# Values estimated by a neural network

ML-r²SCAN+rVV10 run on As₄Ba₄Ge (space group #137) finished: hydrostatic bulk modulus = 41 GPa
ML-DFT-r2SCAN run on AgPdPt₆ (space group #38) finished: hydrostatic bulk modulus = 229 GPa
ML-r²SCAN+rVV10 run on As₇Ba₄Ca₁₂Sn₅Te₆ (space group #10) finished: hydrostatic bulk modulus = 40 GPa
ML-DFT-r2SCAN run on As₈Cr₈F₈SeTi₇ (space group #107) finished: hydrostatic bulk modulus = 73 GPa
ML-DFT-r2SCAN run on AcTe2S (space group Cmcm) finished: hydrostatic bulk modulus = 45 GPa
ML-r²SCAN+rVV10 run on ordered Mg₀.₅Cd₀.₅In₂S₄ (space group #160) finished: hydrostatic bulk modulus = 73 GPa
ML-r²SCAN+rVV10 run on In₂Mo₇O₂₈Rb₄S₅Zr₇ (space group #6) finished: hydrostatic bulk modulus = 54 GPa
ML-DFT-r2SCAN run on CaHgO₈Ti₂ (space group #2) finished: hydrostatic bulk modulus = 72 GPa
ML-DFT-r2SCAN run on Be₁₆CuHf₂₈Sc₂₁ (space group #10) finished: hydrostatic bulk modulus = 86 GPa
ML-DFT-r2SCAN run on GePtSb (space group #14) finished: hydrostatic bulk modulus = 123 GPa
ML-DFT-r2SCAN run on B₂Cs₂Ga₂O₇ (space group #150) finished: hydrostatic bulk modulus = 49 GPa
ML-DFT-r2SCAN run on La2In3Ni2 (space group C2/m) finished: hydrostatic bulk modulus = 71 GPa
ML-DFT-r2SCAN run on Ca₅Fe₃O₁₄ (space group #176) finished: hydrostatic bulk modulus = 85 GPa
ML-r²SCAN+rVV10 run on Ca₉In₂Sb₃Sr₃Te (space group #189) finished: hydrostatic bulk modulus = 33 GPa
ML-DFT-r2SCAN run on LaTcY₄ (space group #123) finished: hydrostatic bulk modulus = 41 GPa
ML-DFT-r2SCAN run on GeLaNi₂Sb (space group #129) finished: hydrostatic bulk modulus = 112 GPa
ML-DFT-r2SCAN run on Au₃RuSr₄ (space group #6) finished: hydrostatic bulk modulus = 42 GPa
ML-DFT-r2SCAN run on GaLu₃O₈Pd₃ (space group #12) finished: hydrostatic bulk modulus = 145 GPa
ML-r²SCAN+rVV10 run on S₄TaW (space group #8) finished: hydrostatic bulk modulus = 44 GPa
ML-DFT-r2SCAN run on Mo₆TaV₃ (space group #2) finished: hydrostatic bulk modulus = 242 GPa
ML-r²SCAN+U+rVV10 run on W2OF7 (space group Cm) finished: hydrostatic bulk modulus = 35 GPa
ML-r²SCAN+rVV10 run on CeSbY (space group #139) finished: hydrostatic bulk modulus = 58 GPa
ML-DFT-r2SCAN run on SrCaNCl (space group R3m) finished: hydrostatic bulk modulus = 58 GPa
ML-DFT-r2SCAN run on Ni₉Pt₂Zn (space group #123) finished: hydrostatic bulk modulus = 212 GPa